Estimated by a model fitted to DFT

{"formula": "Amm2 BaTiO3(010) on I4/mmm Pr2O2Te(103)", "xc": "ML-estimated r²SCAN+rVV10", "separation work [J/m2]": 1.3}
{"formula": "orthorhombic Cr3C2(101) grown on hexagonal WSe2(0001)", "xc": "ML-estimated r²SCAN+rVV10", "remark": "this method failed a lab check: work of separation", "separation work [J/m2]": 0.9}
{"formula": "L12 NbRh3(111) grown on tetragonal InBi(102)", "xc": "ML-estimated r²SCAN+rVV10", "separation work [J/m2]": 2.5}
{"formula": "tetragonal CuInS2(101) grown on trigonal La2O2Se(01-11)", "xc": "ML-estimated r²SCAN+rVV10", "separation work [J/m2]": 0.6}